Estimates, from a fitted model

# ML-estimated Debye temperature θ_D [K]; ML-estimated formation energy [eV/atom]; ML-estimated bulk modulus [gigapascals]; ML-estimated heat conductivity [W/(m K)]; ML-estimated average volume per atom [Å³]
cubic LaTa₄Bi₁₂ (space group No. 204) 171 -0.17 72 5.1 27.4
tetragonal Ce₂Pt₃Si₅ (space group No. 128) 315 -1.0 150 2.7 17.65
Rh₆Mo₆C 439 -0.19 330 16 13.76
NiS₁.₂₅Se₀.₇₅ 355 -0.40 80 4.5 16.41
Fe₀.₆Rh₁.₄ 430 -0.07 220 41 13.42
Hf₃Sb 184 -0.52 120 6.7 21.6
LuW₆Sn₆ 326 -0.01 150 9 19.29
Sn₇TiS₁₆ 251 -0.60 34 2.1 22.6
SmCoBi₂ 195 -0.50 78 10 24.1
tetragonal CeCoBN (space group No. 129) 438 -1.1 170 8 12.27
W₈Ge₄₁ 384 0.01 120 11 17.03
Pb₀.₆Sn₀.₄Se₀.₃Te₀.₇ 181 -0.38 44 1.1 31.2
KAs₂ 185 -0.41 18 1.2 30.8
Sc₂In₅ 224 -0.47 70 34 22.5
Zn₁₃Lu 345 -0.19 90 50 15.57
K2AlH6 408 -0.28 21 3.5 13.43
TlCu₅O₂ 202 -0.38 71 1.5 14.16
Mg₀.₉₇Pb₀.₀₃ 361 -0.02 36 68 23.3
Pt₄Re₂Te₈ 163 -0.21 48 5.9 23.9
S₃Bi 196 -0.26 29 1.5 23.8
Tl₂RuBr₅ 110 -0.72 17 0.47 30.2
BaSb₅ 163 -0.43 25 1.9 33.8
Sr₂Ti₂Sb₁.₉Mo₀.₁OF₂ 259 -2.4 69 1.6 19.49
Sr₈Ga₉.₄Si₃₆.₆ 399 -0.22 75 11 20.2
DyCuGe 336 -0.69 90 8 18.80
Hg₀.₉₉₅Al₀.₀₀₅Se 147 -0.23 52 1.5 28.2
BaSi₄Ge₂Ir₄ 327 -0.68 160 3.8 17.21
ScBr₃ 165 -2.0 15 1.7 30.5
BaSnAs2F16 225 -2.6 19 1.2 15.10
BaPrNiO4 (space group I4/mmm) 354 -2.6 120 3.1 13.82
Mn₃RhSb 299 -0.27 100 9 15.75
Pd₂Bi₀.₉₆Mg₀.₀₄ 185 -0.30 120 17 17.99